Machine-learning estimates, not calculations

hexagonal gallium(III) nitride, fluorine–zirconium defect pair (FN–ZrGa) by surrogate DFT-HSE06 -> binding energy of the complex (neutral pair from neutral constituents, energy released on pairing) 0.56 eV
BN (boron nitride) in F-43m, carbon–sodium defect pair (CN–NaB) by estimated DFT-HSE06 -> binding energy of the complex ((C<sub>N</sub>–Na<sub>B</sub>) (q = 0) formed from C<sub>N</sub> (q = 0) + Na<sub>B</sub> (q = 0), energy released on pairing) 1.86 eV
m-zirconium oxide, hafnium–indium defect pair (HfZr–InZr) by ML-estimated DFT-HSE06 -> binding energy of the complex ((Hf<sub>Zr</sub>–In<sub>Zr</sub>) (q = 0) formed from Hf<sub>Zr</sub> (q = 0) + In<sub>Zr</sub> (q = 0), energy released on pairing) -0.02 eV
alpha-quartz silicon dioxide, barium–nitrogen defect pair (Ba<sub>Si</sub>–N<sub>i</sub>) by surrogate DFT-HSE06 -> binding energy of the complex (neutral pair from neutral constituents, energy released on pairing) 3.72 eV
2H-tungsten disulphide, cadmium–rhenium defect pair (CdW–ReW) by ML-predicted DFT-HSE06 -> binding energy of the complex (neutral pair from neutral constituents, energy released on pairing) 1.52 eV
beta-silicon nitride, bromine–cadmium defect pair (BrN–CdSi) by surrogate DFT-HSE06 -> binding energy of the complex ((Br<sub>N</sub>–Cd<sub>Si</sub>) (q = -2) formed from Br<sub>N</sub> (q = 0) + Cd<sub>Si</sub> (q = -2), energy released on pairing) 0.87 eV
β-gallia, sodium–sulfur defect pair (NaGa–SO) by surrogate DFT-HSE06 -> binding energy of the complex ((Na<sub>Ga</sub>–S<sub>O</sub>) (q = +2) formed from Na<sub>Ga</sub> (q = 0) + S<sub>O</sub> (q = +2), energy released on pairing) 3.73 eV
monoclinic hafnium dioxide, phosphorus–selenium defect pair (PHf–SeO) by ML-DFT-HSE06 -> binding energy of the complex (neutral pair from neutral constituents, energy released on pairing) 1.43 eV